Learned estimates of DFT results (not simulated directly)

## Cu2HgSnTe4 (No. 62)
ML-r2SCAN+rVV10 results
formation energy per atom: -0.13 eV/atom

## MgPdPt2N (P4/mmm)
ML-r2SCAN results
formation energy per atom: -0.30 eV/atom